Learned estimates of DFT results for materials that may not exist (not first-principles results):

[ML-r2SCAN+U and HSE06] PtCrSbO6 (P21): static k value = 11.1
[ML-r2SCAN+U+rVV10 and HSE06] CoTl2O3Br2 (P-1, #2): static k value = 11.6
[ML-r2SCANh] Na2NbO2(AsO4) (C2/c, #15): static k value = 11.0
[ML-r2SCAN+rVV10 and PBEsol+U] PtPO3 (R-3, #148): static k value = 8.0
[ML-r2SCAN meta-GGA] BaLaScZrO6 (Pc, #7): static k value = 34.4
[ML-r2SCAN meta-GGA] FeScO3 (Cm, #8): static k value = 19.1
[ML-HSE06 hybrid DFT] Co3Y4O9 (R3, #146): static k value = 16.2
[ML-r2SCAN+U and PBEsol+U] In3VO6 (R-3, #148): static k value = 13.7
[ML-r2SCAN meta-GGA] aluminium antimonate (I41md, #109): static k value = 10.5
[ML-r2SCAN meta-GGA] Cs2KOsO6 (Pmn21, #31): static k value = 7.2
[ML-r2SCAN and r2SCAN+rVV10] BaNa2ZnP2 (R3m, #160): static k value = 15.6
[ML-r2SCAN+U and HSE06] FeSb3(PO4)6 (R3, #146): static k value = 6.8
[ML-r2SCAN and HSE06] In(SO4)Cl (P21/c, #14): static k value = 7.1
[ML-HSE06 hybrid DFT] lithium metavanadate (R3c, #161): static k value = 24.6
[ML-r2SCAN meta-GGA] Li4OI2 (I4/mmm, #139): static k value = 10.3
[ML-r2SCAN meta-GGA] BaGeHf3O9 (P-6c2, #188): static k value = 15.4